Approximate values: calculated results with some random noise added.

The approximate DFT-HSE06 result for the metastable transition level below conduction band (-1/-2) of a Sc dopant on a Hf site complexed with a Sr dopant on a Hf site in monoclinic HfZrO4 (No. 7, ordered alloy) is about 3.49 eV.
The approximate DFT-HSE06 functional places the transition level above valence band (0/-2) for a F dopant on an O site complexed with an O-on-N antisite defect in orthorhombic Si2N2O (No. 36) at about 5.71 eV.
Using approximate DFT-r2SCAN, we find that the lowest energy found relative to the nearest pair (charge 0, 4.54 Å apart) for Cd on Ga's site next to S on N's site in wurtzite GaN (P63mc) is about 0.2 eV.
Result for a Sc dopant on a Hf site complexed with a Ti dopant on a Hf site in polar orthorhombic HfO2 (No. 29), approximate PBE0 level, transition level above valence band (-1/-2): about 4.0 eV.
For a Mg dopant on a Hf site complexed with a Si dopant on a Hf site in monoclinic HfZrO4 (No. 7, ordered alloy) (remark: the host may rearrange around Mg_Hf–Si_Hf(0); the host may rearrange around Mg_Hf(0)), we find the approximate DFT-HSE06 binding energy (positive if they attract) (between neutral defects) to be 1.60 eV.
Going by approximate DFT-r2SCAN, the transition level above valence band (+5/+4) for a N dopant on an O site in monoclinic HfO2 (remark: N_O(+5) may not be converged) should be -0.68 eV.
The value we adopt for the approximate DFT-r2SCAN transition level above valence band (0/-2) of a Zr dopant on a Hf site complexed with the O self-interstitial in orthorhombic HfO2 (No. 29) is about 1.16 eV.
For a N dopant on an O site complexed with interstitial Li in beta-Ga2O3, the binding energy (positive if they attract) (between neutral defects) at the approximate DFT-HSE06 level of theory is 3.07 eV.
Applied to In in place of Al or Ga at the interface of AlN on GaN(0001) (2.85×10¹⁴ per cm²), approximate DFT-HSE06 gives the segregation energy (from the interior of GaN) as about -0.1 eV.
In approximate DFT-HSE06, the shift of the band offsets (In0.5Al0.5P less In0.5Ga0.5P) associated with Sc in place of Al, Ga or In at the interface of In0.5Al0.5P on In0.5Ga0.5P(001) (1.55×10¹⁴ per cm²) is about 0.02 eV.
Our approximate DFT-r2SCAN estimate of the migration barrier (at least along [0 0 1]) for C(i) diffusion in zinc-blende BAs (No. 216, -2 charge state) is 1.2 eV.
Result for a cubic Al (110)/cubic PtSn2 (110) junction, approximate r2SCAN+rVV10 level, work of separation: 1.92 J/m².
Approximate HSE06 + SOC | the InSb0.5P0.5/InAs interface (substrate: InAs(001)) | electron barrier from the first layer into the second | about -0.3 eV
The energy relative to the main interface site (in place of Al, in the second atomic layer of Al0.25Ga0.75N) that approximate DFT-r2SCAN assigns to Si in place of Al or Ga at the interface of Al0.25Ga0.75N on GaN(0001) (2.85×10¹⁴ per cm²) is 0.0 eV.
We consider Sn(i) diffusion in bixbyite Y2O3 (No. 206, +4 charge state), for which the approximate DFT-r2SCAN migration barrier (in all three dimensions) is about 2.04 eV.
